These calculated values have been blurred a little, so none is exact.

Applied to Re(0001) on top of BaO-ended BaSnO₃(001) (remark: the interface didn't stay intact), approximate r2SCAN+rVV10 with HSE06 band edges gives the electron barrier as -0.9 eV.
For orthorhombic NiSi(001)/orthorhombic Si₂CN₄(100) (remark: this method failed a lab check: a barrier's change between two metals on one substrate), we find the approximate r2SCAN+rVV10 with HSE06 band edges electron barrier to be 2.81 eV.
System: a Ni₂Ga₃/AlN(101̄0) Schottky junction (remark: this method failed its lab check); functional: approximate r2SCAN with HSE06 band edges; electron barrier: about 3.35 eV.
For single-layer BiOCl supported on HfN(100) (remark: this method failed a lab check: a barrier's change between two contacts, against spectra), the approximate r2SCAN+rVV10 with HSE06 band edges electron barrier is about -0.87 eV.
For a Re₂P/β-Ga₂O₃(001) Schottky junction (remark: this method failed its lab check), the electron barrier expected from approximate r2SCAN with HSE06 band edges is 0.59 eV.
When cubic Sc₃InN(110)/orthorhombic LaYO₃(001) (remark: this method failed a lab check: a barrier's change between two metals on one substrate) is treated with approximate r2SCAN+rVV10 with HSE06 band edges, the electron barrier is about 1.4 eV.
This section concerns single-layer GaS supported on Cu(100) (remark: this method failed a lab check: a barrier's change between two contacts, against spectra), whose electron barrier in approximate r2SCAN+rVV10 with HSE06 band edges is 0.35 eV.
